Within ML-r2SCAN+rVV10, Cu2Pd3Te4 (Fd-3m) is found to have a mean sound speed of 1.66 km/s.